Estimated by a model fitted to DFT

{"formula": "diamond", "case": "interstitial S atom with charge -2", "xc": "estimated r2SCAN", "migration barrier [eV]": 3.44}
{"formula": "InGaZnO4", "sg": "P2/m", "case": "Sn occupying one Zn site paired with one Be atom in place of a host Ga atom at nearest-neighbour distance, an ordered alloy", "xc": "estimated HSE06", "remark": "shallow levels aren't counted", "transition level below conduction band (+2/+1) [eV]": 2.9}
{"formula": "alpha-quartz SiO2", "sg": "P3221", "case": "missing Si atom beside a C_O substitution", "xc": "ML-predicted HSE06", "remark": "shallow levels aren't counted", "0/-1 level, VBM-referenced [eV]": 4.58}
{"formula": "β-Si3N4", "case": "Ag-on-Si substitution adjacent to Ag occupying one Si site", "xc": "ML-HSE06", "remark": "shallow levels aren't counted", "E(0/-1) − E_VBM [eV]": 0.92}
{"formula": "silicon", "case": "B on Si's site next to interstitial Be", "xc": "surrogate HSE06", "binding energy of the pair in charge state +1 [eV]": 1.04}
{"formula": "Sc2O3", "sg": "Ia-3", "case": "migration of interstitial tantalum, bixbyite, charge +1", "xc": "surrogate r2SCAN", "kinetic barrier to long-range diffusion [eV]": 2.29}
{"formula": "Ga2O3", "case": "Bi atom at an interstitial site carrying total charge +3, β-phase", "xc": "ML-estimated HSE06", "long-range migration barrier [eV]": 1.31}
{"formula": "monoclinic HfO2", "case": "complex of C in place of one Hf atom and substitutional S on the O sublattice", "xc": "estimated HSE06", "defect-pair binding energy for C_Hf(-4) + S_O(0) → C_Hf–S_O(-4) [eV]": 2.23}
{"formula": "Hf0.5Zr0.5O2 in hafnia's polar orthorhombic form, with Hf and Zr in alternate (001) planes", "case": "F at an interstitial site and Si on the Hf sublattice on neighbouring sites", "xc": "estimated HSE06", "remark": "shallow levels aren't counted", "location of ε(-1/-3) above the valence band edge [eV]": 5.17}
{"formula": "ZrO2", "case": "Lu_Zr–V_Zr pair carrying total charge -5, monoclinic", "xc": "ML-HSE06", "migration enthalpy [eV]": 2.65}
{"formula": "SiC", "case": "vacancy-mediated Mn_C (V_C partner) in the 0 charge state, 3C", "xc": "estimated r2SCAN", "migration barrier [eV]": 4.68}
{"formula": "theta-Al2O3", "case": "substitutional nitrogen on the oxygen sublattice beside a manganese atom occupying an aluminum site", "xc": "surrogate HSE06", "binding energy (Fermi level at the valence band's top) [eV]": -1.29}
{"formula": "SiGe, ordered as zinc blende (the real alloy is random)", "case": "single Na interstitial immediately neighbouring Ga on the Si sublattice", "xc": "ML-predicted HSE06", "binding energy (positive if they attract) (Ga_Si(-1) + Na_i(+1) → Ga_Si–Na_i(0)) [eV]": 0.44}
{"formula": "cubic Y2O3", "case": "vacancy of Y next to interstitial Cu", "xc": "surrogate HSE06", "remark": "shallow levels aren't counted", "transition level above valence band (+2/0) [eV]": 0.94}
{"formula": "wurtzite AlN", "sg": "P63mc", "case": "nearest-neighbour configuration of Li on the Al sublattice and Na at a site normally held by Al", "xc": "ML-HSE06", "defect-pair binding energy for Li_Al(0) + Na_Al(0) → Li_Al–Na_Al(0) [eV]": 1.46}
{"formula": "bixbyite In2O3", "sg": "Ia-3", "case": "complex of substitutional Ti on the In sublattice and interstitial Co", "xc": "surrogate HSE06", "binding energy (positive if they attract) (Fermi level at the host's own trapped hole's level) [eV]": -0.73}